Compound, Space group, Case, Method, Result
GdCsS2, #166, T/K = 300, ML-r²SCAN+rVV10, isotope-pure lattice thermal conductivity (LTC) 3.8 W/m·K
W3Sr2RbS3I8, #15, temperature: 300, ML-r²SCAN, "isotopically pure average lattice thermal conductivity at room temperature (r2SCAN, BTE) 0.34 W/m·K"
Cu2Na3KP2, #6, T/K = 300, ML-r²SCAN+rVV10, isotope-pure lattice thermal conductivity (LTC) 1.77 W/m·K
Ba3AsP3O13, #43, T/K = 300, ML-r²SCAN, isotope-pure lattice thermal conductivity (LTC) 0.89 W/m·K
CsZnAs2P7, P-3, temperature: 300, ML-r²SCAN, "isotopically pure average lattice thermal conductivity at room temperature (r2SCAN, BTE) 2.34 W/m·K"
Cu2LiKTe2, #12, -, ML-r²SCAN, "isotopically pure average lattice thermal conductivity at room temperature (r2SCAN, BTE) 0.98 W/m·K"
AgNa5P2, #31, T/K = 300, ML-r²SCAN, isotope-pure lattice thermal conductivity (LTC) 0.98 W/m·K
Cd5Hf2TeO12, #2, -, ML-r²SCAN, "isotopically pure average lattice thermal conductivity at room temperature (r2SCAN, BTE) 2.21 W/m·K"
ZnW6O12, R-3, temperature: 300, ML-r²SCAN, "isotopically pure average lattice thermal conductivity at room temperature (r2SCAN, BTE) 10.4 W/m·K"
MnCu2GeTe2S2, #5, T/K = 300, ML-r²SCAN+rVV10, isotope-pure lattice thermal conductivity (LTC) 4.5 W/m·K
Sr2CaGe9Bi12O39, #8, temperature: 300, ML-r²SCAN, "isotopically pure average lattice thermal conductivity at room temperature (r2SCAN, BTE) 1.10 W/m·K"
CaMnTe2O6, #15, T/K = 300, ML-r²SCAN, isotope-pure lattice thermal conductivity (LTC) 2.14 W/m·K